Surrogate-model predictions

| Formula | Space group | Case | Method | Remark | Result |
|---|---|---|---|---|---|
| polar orthorhombic HfO2 | - | one F atom in an interstitial position with H at an interstitial site as its nearest neighbour | surrogate HSE06 | shallow levels aren't counted | transition level above valence band (0/-2) 4.22 eV |
| c-Si | - | S_Si-Co_i complex | estimated HSE06 | shallow levels aren't counted | transition level above valence band (+1/0) 1.01 eV |
| molybdenite (MoS2) | P63/mmc | complex of Ga in place of one Mo atom and substitutional Zn on the Mo sublattice | ML-estimated HSE06 | shallow levels aren't counted | -2/-3 level, VBM-referenced 0.91 eV |
| alpha-quartz SiO2 | P3221 | Cu_Si-Li_i pair | estimated HSE06 | shallow levels aren't counted | energy of the 0/-1 transition above the valence band top 2.24 eV |
| α-Al2O3 | - | one Li atom in an interstitial position paired with P at a site normally held by Al at nearest-neighbour distance | ML-HSE06 | shallow levels aren't counted | transition level for -1/-3 relative to the VBM 6.83 eV |
| 3C-GaP | - | first-neighbour pair formed by Mo substituting for Ga and Se at a site normally held by P | ML-estimated HSE06 | shallow levels aren't counted | energy of the +1/0 transition above the valence band top 1.22 eV |
| germanium | - | Zn at a site normally held by Ge paired with In at a site normally held by Ge at nearest-neighbour distance | ML-estimated HSE06 | shallow levels aren't counted | thermodynamic charge transition level (-1/-2) from the valence band 0.33 eV |
| zircon-type HfSiO4 | - | Ag substituting for Si adjacent to the Zr_Hf substitutional defect | ML-predicted HSE06 | shallow levels aren't counted | transition level above valence band (-3/-4) 7.19 eV |
| baddeleyite (ZrO2) | - | one Nb atom in place of a host Zr atom next to Mg on the Zr sublattice | ML-estimated HSE06 | shallow levels aren't counted | E(-1/-2) − E_VBM 4.24 eV |
| 3C-SiC | - | Mn at an interstitial site immediately neighbouring Au at a site normally held by Si | surrogate HSE06 | shallow levels aren't counted | energy of the 0/-1 transition above the valence band top 1.75 eV |
| Hf0.5Zr0.5O2 in hafnia's polar orthorhombic form, with Hf and Zr in alternate (001) planes | - | B atom occupying a Zr site paired with interstitial K | ML-predicted HSE06 | shallow levels aren't counted | 0/-2 ionization level above the VBM 5.08 eV |
| InGaZnO4 | P2/m | nearest-neighbour configuration of Li on the Ga sublattice and the Ti_In substitutional defect, an ordered alloy | ML-predicted HSE06 | shallow levels aren't counted | transition level above valence band (+1/0) 0.46 eV |
| zinc-blende GaAs | - | nearest-neighbor pair of a Li atom at an interstitial site and Se in place of one As atom | ML-HSE06 | shallow levels aren't counted | +2/0 charge-state transition energy above the VBM 1.2 eV |
| cassiterite (SnO2) | - | vacancy of Sn next to interstitial Li | ML-HSE06 | shallow levels aren't counted | 0/-2 level, VBM-referenced 1.68 eV |
| β-Ga2O3 | - | aluminum substituting for gallium paired with a manganese atom occupying a gallium site | ML-HSE06 | shallow levels aren't counted | thermodynamic charge transition level (+1/0) from the valence band 1.71 eV |
| cubic BN | - | single Cl atom replacing N in the first coordination shell of the C_i defect | estimated HSE06 | shallow levels aren't counted | ε(+2/+1) − E_V 1.83 eV |
| wurtzite AlN | P63mc | Fe on Al's site next to W on Al's site | ML-predicted HSE06 | shallow levels aren't counted | transition level for +3/+2 relative to the VBM 1.24 eV |
| anatase TiO2 | - | tungsten at a titanium site beside gallium at a titanium site | ML-predicted HSE06 | shallow levels aren't counted | transition level above valence band (+2/+1) 0.54 eV |
| α-GaN | - | Si-on-Ga substitution and the N vacancy on neighbouring sites | ML-estimated HSE06 | shallow levels aren't counted | position of the +4/+2 level above the VBM 0.1 eV |
| CuAu-I ordered InGaAs2 | P-4m2 | S on the As sublattice and a single Mo atom replacing Ga on neighbouring sites, an ordered alloy | ML-estimated HSE06 | shallow levels aren't counted | thermodynamic charge transition level (+2/+1) from the valence band 0.07 eV |
| SiGe, ordered as zinc blende (the real alloy is random) | - | B on Si's site next to W on Ge's site | estimated HSE06 | shallow levels aren't counted | ε(+1/0) − E_V 0.79 eV |
| β-Si3N4 | - | nearest-neighbour configuration of P occupying one Si site and a single Ga atom replacing N | ML-estimated HSE06 | shallow levels aren't counted | ε(-1/-2) referenced to the valence band edge 4.42 eV |
| c-In2O3 | - | nearest-neighbor pair of a zinc atom occupying an indium site and rhenium in place of one indium atom | surrogate HSE06 | shallow levels aren't counted | thermodynamic charge transition level (+2/+1) from the valence band 2.29 eV |
| zinc-blende ZnS | F-43m | F_S-F_S pair | estimated HSE06 | shallow levels aren't counted | transition level above valence band (+2/0) 2.14 eV |
| 2H-WS2 | P63/mmc | Hf_W-V_S pair | ML-estimated HSE06 | shallow levels aren't counted | transition level above valence band (-1/-2) 0.65 eV |
| rutile GeO2 | P42/mnm | strontium replacing a germanium atom beside chlorine substituting for oxygen | ML-estimated HSE06 | shallow levels aren't counted | energy of the +1/0 transition above the valence band top 0.97 eV |
| hexagonal La2O3 | - | Na on La's site next to Zn on La's site | ML-estimated HSE06 | shallow levels aren't counted | E(-1/-3) − E_VBM 1.44 eV |
| C | Fd-3m | interstitial F atom in the first coordination shell of the Be_C substitutional defect | ML-HSE06 | shallow levels aren't counted | transition level above valence band (-2/-3) 4.47 eV |